These calculated values have been blurred a little, so none is exact.

Estimated Ec(Mo0.5W0.5Te2) - Ec(PtSTe) for Mo0.5W0.5Te2 on PtSTe (approximate r²SCAN+rVV10 with HSE06 band edges): 0.2 eV.
The approximate r²SCAN with HSE06 band edges value of the electron Schottky barrier for Hf3Rh5 on top of aluminum nitride (0001) (remark: this method failed its lab check) is 2.44 eV.
Here the charge-state transition level (2+/+) referenced to the VBM for a complex of substitutional scandium on the hafnium site and an oxygen vacancy (Sc_Hf–V_O) in monoclinic HfO2 (P21/c) is given by approximate PBE0 as 0.6 eV.
The approximate r²SCAN number for the minimum computed energy of the pair at 4.35 Å relative to the pair at its shortest separation (total charge +4) of a complex of substitutional sulfur on the carbon site and substitutional sulfur on the carbon site (S_C–S_C) in 4H-CSi (P63mc) (remark: S_C–S_C(+4) may not be converged) is about -0.45 eV.
This section concerns a complex of substitutional oxygen on the nitrogen site and substitutional titanium on the aluminum site (O_N–Ti_Al) in 2H-AlN, whose binding energy Eb (positive means attraction) for Fermi level in the middle of the gap in approximate HSE is -0.3 eV.
For the Ev(InAs0.8125Sb0.1875) - Ev(InAs) of InAs0.8125Sb0.1875/indium arsenide, coherently strained to (001)-oriented InAs0.8125Sb0.1875, approximate HSE06 with spin–orbit coupling yields 0.0 eV.
Entry for Al0.9375Ga0.0625As0.5625P0.4375/Ge on Ge(110): approximate HSE06 with spin–orbit coupling Ev(Al0.9375Ga0.0625As0.5625P0.4375) - Ev(Ge) = -1.4 eV.
Our approximate HSE estimate of the charge-state transition level (+/0) referenced to the VBM for nitrogen in an interstitial position (N_i) in monoclinic HfO2 (P21/c) (remark: N_i can rearrange into a lower defect) is 2.15 eV.
The approximate HSE result for the binding energy Eb (positive means attraction) for neutral defects of a complex of substitutional aluminum on the zinc site and substitutional phosphorus on the tellurium site (Al_Zn–P_Te) in zincblende TeZn is 2.9 eV.
Question: For a complex of hydrogen in an interstitial position and hydrogen in an interstitial position (H_i–H_i) in GaInO4Zn (P2/m, an ordered alloy), what is the binding energy Eb (positive means attraction) for neutral defects in approximate HSE? Answer: about 0.1 eV.
For reference, the approximate r²SCAN ΔEm for 3D migration for fluorine interstitial migration in diamond-cubic C (Fd-3m, +1 charge state) (remark: The program warned of excitonic_instability at the lowest form or on the highest hop, so an electronic state may not be the lowest; At the highest saddle the closed shell isn't the lowest electronic state; If the spin changes on the way, to 2 unpaired electrons, the barrier in HSE06 could be as low as 4.49 eV) is about 4.2 eV.
Q: What is the approximate r²SCAN with hybrid band edges Ec(Lu0.7Sn0.3O1.65) - Ec(GaN) for gallium nitride covered by a-Lu0.7Sn0.3O1.65 (remark: a learned potential made the glass; this method failed a lab check: barrier for electrons)? A: 0.49 eV.
The predicted minimum computed energy of the pair at 3.89 Å relative to the pair at its shortest separation (total charge -2) for a complex of substitutional carbon on the nitrogen site and a nitrogen antisite on the oxygen site (C_N–N_O) in N2OSi2 (Cmc21), using approximate r²SCAN, is about -0.32 eV.
We report the approximate HSE charge-state transition level (2+/0) referenced to the VBM for a complex of hydrogen in an interstitial position and hydrogen in an interstitial position (H_i–H_i) in MgO (Fm-3m) as about 3.08 eV.
The approximate HSE result for the binding energy Eb (positive means attraction) for neutral defects of a vacancy of Si next to interstitial H in 3C-SiC (F-43m) (remark: v_Si–H_i can rearrange into a lower defect; v_Si can rearrange into a lower defect) is about 4.50 eV.
For the Ev(MoO3) - Ev(PtS2) for a vertical platinum disulfide/molybdenum trioxide heterostructure of monolayers (remark: unreliable, as it has next to no gap; this method failed a lab check: barrier for holes), the approximate r²SCAN+rVV10 with HSE06 band edges value is about -2.6 eV.
The hole Schottky barrier for a hcp lutetium(0001) contact to pyrite-type ruthenium ditelluride (111) (remark: this method failed a lab check: a barrier's change between two metals on one substrate), according to approximate r²SCAN+rVV10 with HSE06 band edges, is 1.1 eV.
